| crystal | space group | functional | remark | result |
|---|---|---|---|---|
| glassy Se0.81Ge0.14Sb0.05 | - | ML-r2SCAN+D3 | a learned potential made the glass | formation energy -0.06 eV/atom |
| Zn2ScO2N | Cmc21 | ML-r2SCAN+rVV10 | - | predicted band gap 2.19 eV |